Machine-learning estimates, not calculations

According to ML-estimated r2SCAN+rVV10, fcc Au(111) grown on NaCl-type ThGe(100) has a W_sep of 2.28 J/m2. According to ML-estimated r2SCAN+rVV10, cubic YMg(111) grown on perovskite GdGaO₃(110) (remark: this method failed a lab check: work of separation) has a W_sep of 2.36 J/m2. According to ML-estimated r2SCAN+rVV10, hexagonal Ta₃AlC₂(0001) grown on Mn5Si3-type Y₅Si₃(0001) has a W_sep of 3.64 J/m2. According to ML-estimated r2SCAN+rVV10, tetragonal TiAl(110) grown on hexagonal ScB₂(0001) has a W_sep of 5.69 J/m2. At the ML-estimated r2SCAN+rVV10 level, hcp Os(0001) grown on tetragonal W₅Si₃(110) shows a W_sep of 5.95 J/m2. At the ML-estimated r2SCAN+rVV10 level, rhombohedral BiFeO₃(112̄0) grown on cubic SrF₂(110) shows a W_sep of 1.02 J/m2. At the ML-estimated r2SCAN+rVV10 level, monoclinic Pd₇Se₂(100) grown on cubic SrPd₂(111) shows a W_sep of 2.61 J/m2. According to ML-estimated r2SCAN+rVV10, AlB2-type ThNi₂(0001) grown on hexagonal C(0001) has a W_sep of 0.98 J/m2. At the ML-estimated r2SCAN+rVV10 level, tetragonal Cr₅B₃(101) grown on tetragonal Ga₂AsP(100) [zincblende (110)] (remark: this method failed a lab check: work of separation) shows a W_sep of 2.92 J/m2. At the ML-estimated r2SCAN+rVV10 level, fcc Ag(110) grown on cubic ScF₃(110) (remark: this method failed a lab check: work of separation) shows a W_sep of 0.34 J/m2. According to ML-estimated r2SCAN+rVV10, cubic BaNbO₃(110) grown on tetragonal PbTiO₃(100) (remark: this method failed a lab check: work of separation) has a W_sep of 2.15 J/m2. At the ML-estimated r2SCAN+rVV10 level, P63/mmc Re(0001) on Pmmn RuB2(100) shows a W_sep of 4.94 J/m2.